Surrogate-model predictions

compound, case, method, migration energy [eV]
GaAs, "Co interstitial carrying total charge 0, zinc-blende", surrogate r2SCAN, 0.34